Neural-network predictions for known or invented materials.

[ML-r²SCAN+U] SmRuO3 (Pnma), at 300 K: κ-weighted median phonon relaxation time = 11.3 ps
[ML-r²SCAN+U] triclinic KLiMnAlCoF9 (P-1), absolute temperature 300 K: κ-weighted median phonon relaxation time = 1.99 ps
[ML-r²SCAN+rVV10] monoclinic ZrTeS2 (P21/m), absolute temperature 300 K: κ-weighted median phonon relaxation time = 20.9 ps
[ML-DFT-r2SCAN] Sr2ScGaO5 (Cmc21), at 300 K: κ-weighted median phonon relaxation time = 8.0 ps
[ML-DFT-r2SCAN] tetragonal nickel palladium oxide Ni2PdO4 (P4122), absolute temperature 300 K: κ-weighted median phonon relaxation time = 52 ps
[ML-DFT-r2SCAN] trigonal Rb8Ba9Ca3Ru8O35 (P-3m1), absolute temperature 300 K: κ-weighted median phonon relaxation time = 8.8 ps
[ML-r²SCAN+rVV10] Mn2Ni3Ge3MoO15 (R-3m), at 300 K: κ-weighted median phonon relaxation time = 10.8 ps
[ML-DFT-r2SCAN] Na2RhF6 (P-31m), at 300 K: κ-weighted median phonon relaxation time = 3.77 ps